Calculated results with some random noise added

Crystal	Case	Functional	Result
monoclinic HfO2	La on Hf's site next to interstitial Cu	approximate HSE06	binding energy (positive if they attract) (Fermi level at the conduction band's bottom) -0.18 eV
4H-SiC	Si on C's site next to interstitial O	approximate HSE06	neutral complex dissociation energy 0.17 eV